## TaCr2B6 (space group P6/mmm, #191)
ML-DFT-r2SCAN results
bulk resistivity × electron mean free path: 17 ×10⁻¹⁶ Ω m²